formula  symmetry  case  method  remark  result
Al₂MoO₆  P4₂/mnm, #136  Sm_Mo, in the growth that favours it most  ML-r2SCAN with HSE06 band edges  further charges may be stable  formation energy with Fermi level in mid gap 6.1 eV
Bi₂Se₃  C2/m, #12  Clᵢ  an ML model of the study of a defect (r2SCAN+rVV10, against HSE06's band edges)  further charges may be stable  defect's formation energy in mid-gap, under the growth that favours it 1.1 eV
MgZn3Se4  P-43m  Li on Zn's site, in the growth that favours it most  ML-r2SCAN with HSE06 band edges  further charges may be stable  formation energy with Fermi level in mid gap 0.1 eV
KTlGa₂S₄  C2/c, #15  Ga_S, in the growth that favours it most  ML-r2SCAN+rVV10 with HSE06 band edges  further charges may be stable  formation energy with Fermi level in mid gap 2.4 eV
Mg3Bi2Se4S2  P-6  O on Bi's site, in the growth that favours it most  ML-r2SCAN+rVV10 with HSE06 band edges  further charges may be stable  formation energy with Fermi level in mid gap 2.2 eV
KLiS  P6₃/mmc, #194  As_S, in the growth that favours it most  ML-r2SCAN+rVV10 with HSE06 band edges  further charges may be stable  formation energy with Fermi level in mid gap 0.9 eV
Zr₂Pt₂GaBi  I4̄2d, #122  Sb_Bi, in the growth that favours it most  ML-r2SCAN with HSE06 band edges  further charges may be stable  formation energy with Fermi level in mid gap -0.1 eV
BaCaO₃  R3̄, #148  N_O, in the growth that favours it most  ML-r2SCAN with HSE06 band edges  further charges may be stable  formation energy with Fermi level in mid gap 3.0 eV
ZnBeTe₂  Pmn2₁, #31  Dy_Zn, in the growth that favours it most  ML-r2SCAN+rVV10 with HSE06 band edges  further charges may be stable  formation energy with Fermi level in mid gap 2.4 eV
LaDyAl₂O₆  R32, #155  Oᵢ, in the growth that favours it most  ML-r2SCAN with HSE06 band edges  further charges may be stable  formation energy with Fermi level in mid gap 3.2 eV
AgGa₂AsSe₂  I4̄m2, #119  La_Ag, in the growth that favours it most  ML-r2SCAN+rVV10 with HSE06 band edges  further charges may be stable  formation energy with Fermi level in mid gap 2.0 eV
Mg₂TiO₄  Imma, #74  Hᵢ  an ML model of the study of a defect (r2SCAN, against HSE06's band edges, with one trapped carrier's self-interaction removed)  further charges may be stable  defect's formation energy in mid-gap, under the growth that favours it 0.0 eV